These calculated values have been blurred a little, so none is exact.

In the approximate HSE06 (Ansatz, unrelaxed, k points: 2) description of C in a void of the film (site 3, with 1 Ti and 3 Si as neighbours) at a contact of amorphous Ti0.50Si0.50 on Si, sample 1, the electron Schottky barrier shift Δφ$_{Bn}$ is about 0.07 eV.
Going by approximate r2SCAN with HSE06 band edges, the n-type Schottky barrier height for Zr2Ga on AlGaN2(0001) (remark: this method failed its lab check) should be about 0.41 eV.
For the ε(-1/-2) − E$_v$ of Sr$_{\mathrm{Hf}}$-v$_{\mathrm{O}}$ in ferroelectric orthorhombic HfO$_2$, approximate r2SCAN yields about 4.1 eV.
Method: approximate r2SCAN; property: E$_{bind}$ for Sr$_{\mathrm{Hf}}^{+1}$ + Ta$_{\mathrm{Hf}}^{+1}$ ⇌ (Sr$_{\mathrm{Hf}}$–Ta$_{\mathrm{Hf}}$)$^{+2}$ (isolated defects minus complex); structure: Sr$_{\mathrm{Hf}}$-Ta$_{\mathrm{Hf}}$ in o-HfO$_2$ (Pca2$_1$, #29) (remark: the host may rearrange around Sr_Hf–Ta_Hf(+2); the host may rearrange around Sr_Hf(+1)); value: 0.1 eV.
The approximate HSE06 number for the metastable donor ionization energy (+1/0) of F$_{\mathrm{O}}$-Sr$_{\mathrm{Hf}}$ in HfO$_2$ (Pca2$_1$, #29) (remark: the host may rearrange around F_O–Sr_Hf(+1)) is 4.6 eV.
In this work, the 3D migration energy barrier E$_m$ for Pd$_{\mathrm{i}}$ migration in bixbyite Sc$_2$O$_3$ (q=0) at the approximate r2SCAN level is about 0.63 eV.
According to approximate HSE06, the E$_{bind}$ for Fermi level at the valence band maximum (isolated defects minus complex) for Al$_{\mathrm{Si}}$-v$_{\mathrm{O}}$ in sinoite (Si$_2$N$_2$O) equals about 1.3 eV.
The activation energy for diffusion for v$_{\mathrm{Pt}}$-mediated Ti$_{\mathrm{Pt}}$ diffusion in fcc Pt (remark: The lowest form has the vacancy as far from the guest as the definition allows, so they may repel, and be kept together only by the definition), according to approximate r2SCAN, is about 2.74 eV.
The approximate HSE06 prediction for the E$_c$ − ε(0/-2) of Li$_{\mathrm{Ga}}$-v$_{\mathrm{O}}$ in monoclinic Ga$_2$O$_3$ is about 0.05 eV.
For reference, the approximate HSE06 E$_{bind}$ for Mg$_{\mathrm{Si}}^{-1}$ + Cu$_{\mathrm{i}}^{+1}$ ⇌ (Mg$_{\mathrm{Si}}$–Cu$_{\mathrm{i}}$)$^{0}$ (isolated defects minus complex) for Mg on Si's site next to interstitial Cu in α-quartz SiO2 (P3221) (remark: Mg_Si–Cu_i(0) can rearrange into a lower defect; Mg_Si–Cu_i can rearrange into a lower defect) is 4.22 eV.
For F$_{\mathrm{O}}$-Y$_{\mathrm{Zr}}$ in zircon-type ZrSiO$_4$, the approximate HSE06 metastable E$_c$ − ε(0/-1) is 0.72 eV.
[approximate r2SCAN] The ΔE for solute transfer (bulk GaAs → bulk In$_{0.5}$Ga$_{0.5}$P) for O_As or O_P at the In$_{0.5}$Ga$_{0.5}$P/GaAs(001) interface (1.56×10¹⁴ per cm²) is -0.56 eV.
